formula	method	remark	Φ_Bn [eV]
HfSi2 on SiGe(110)	ML-r²SCAN with HSE06 band edges	this method failed a lab check	0.67